# A fitted model's guesses for real and hypothetical materials (not first-principles results)

Crystal & Space group & System & Functional & Remark & Result \\
\hline
Mn2PuFr10Cl18 & No. 5 & - & ML-r2SCAN+U+rVV10 & - & electron effective mass m* 36 m0 \\
amorphous Nb54Y26La13N7 oxynitride with 41% N & - & - & ML-r2SCAN+rVV10 & a learned potential made the glass & modulus of elasticity in tension 108 GPa \\
Ba8Hf3Zr5O24 & R-3m & - & ML-DFT (r2SCAN) & - & low-frequency dielectric constant 47.6 \\
Im-3m Li(111) on Pm-3m Ti3AlN(111) & - & - & ML-r2SCAN+rVV10 & this method failed a lab check & work of separation (WoS) 2.12 J/m² \\
P63/mmc WB2(0001) on P-6m2 WC(10-10) & - & - & ML-r2SCAN+rVV10 & this method failed a lab check & work of separation (WoS) 6.14 J/m² \\
BiPbTl & No. 44 & - & ML-DFT (r2SCAN) & - & shear modulus μ 9.5 GPa \\
Rh (111)/BiOCl monolayer junction & - & - & ML-r2SCAN+rVV10 with HSE06 band edges & this method failed a lab check & n-type SBH -0.11 eV \\
Bi6In2Sb4Te6Se3S9 & No. 4 & absolute temperature 300 K & ML-r2SCAN+rVV10 & - & lattice thermal conductivity κl in the absence of isotopic disorder 0.87 W/(m·K) \\
WYBaCsO6 & No. 216 & - & ML-DFT (r2SCAN) & - & E_form -2.96 eV/atom \\
amorphous SiO2/HfO2 with an oxide layer of 75% Al and 25% Pr & - & - & ML-DFT (r2SCAN) & a learned potential made the glass; this method failed a lab check; the HfO2 is largely crystalline & shift in threshold voltage -0.139 V \\
Au (110)/BiOBr monolayer junction & - & - & ML-r2SCAN+rVV10 & - & unrelaxed interfacial cleavage energy 0.45 J/m² \\
Sr0.5Pb0.5TiO3/Sr0.5Ca0.5HfO3 interface, strained to Sr0.5Ca0.5SnO3 (001) & - & - & an ML model of a dielectric-dependent hybrid + SOC & this method failed a lab check & ΔEv (Sr0.5Pb0.5TiO3 relative to Sr0.5Ca0.5HfO3) 1.47 eV \\
AcRb2F5 & No. 62 & - & ML-DFT (r2SCAN) & - & ε∞ (r2SCAN) 2.18 \\
lutetium niobate (LuNbO4) & No. 65 & - & ML-DFT (r2SCAN) & - & electron effective mass m* 0.96 m0 \\
β-Al1.5In0.25Ga0.25O3/β-Al1.25In0.25Ga0.5O3 interface, strained to β-Al0.5Ga1.5O3 (010) & - & - & an ML model of a dielectric-dependent hybrid + SOC & this method failed a lab check & ΔEc (β-Al1.25In0.25Ga0.5O3 relative to β-Al1.5In0.25Ga0.25O3) -0.24 eV \\
Y2Cu2Ca & R-3m & (10-11) surface & ML-RPBE & - & ΔE_OH* (RPBE) -2.21 eV \\
Ga15BiN16 & No. 229 & - & ML-DFT (r2SCAN) & - & shear modulus μ 128 GPa \\
B2 TiRe (111)/orthorhombic BaTiO3 (100) stack & - & - & ML-r2SCAN+rVV10 with HSE06 band edges & this method failed a lab check & n-type SBH 0.40 eV \\
Bi10Y3La2At5S20 & No. 12 & - & ML-r2SCAN+rVV10 & - & bulk elastic modulus 35.8 GPa \\
CoRh2TiO6 & R3 & - & ML-r2SCAN+U & - & electron effective mass m* 2.46 m0 \\
P21/c HfO2(111) on P63/mmc LiO(11-20) & - & - & ML-r2SCAN+rVV10 & this method failed a lab check & work of separation (WoS) 1.59 J/m² \\
WMoCs4O8 & No. 4 & point defect V_{O}^{0}, O-rich regime & ML-DFT (r2SCAN) & - & formation enthalpy 4.48 eV \\
rhombohedral CuInO2 (11-20) on top of tetragonal SnO2 (100) & - & - & ML-r2SCAN+rVV10 with HSE06 band edges & - & ΔEv (CuInO2 relative to SnO2) 2.34 eV \\
melt-quenched amorphous Fe66Hf6Si21B7 & - & - & ML-DFT (r2SCAN) & a learned potential made the glass & mass density ρm 7.52 g/cm^3 \\